These calculated values have been blurred a little, so none is exact

4H-SiC, O atom at an interstitial site beside P at a C site by approximate HSE06 => neutral binding energy 0.47 eV